Machine-learning estimates, not calculations

{"compound": "2H-AlN", "system": "iron in place of one aluminum atom paired with oxygen replacing a nitrogen atom", "method": "estimated HSE06", "charge-conserving binding energy for Fe_Al(-1) + O_N(-1) → Fe_Al–O_N(-2) [eV]": 0.65}
{"compound": "rock-salt MgO", "system": "one Sc atom in place of a host Mg atom as a nearest neighbour of substitutional K on the Mg site", "method": "ML-predicted HSE06", "energy released by the reaction K_Mg(+1) + Sc_Mg(+1) → K_Mg–Sc_Mg(+2) [eV]": -0.19}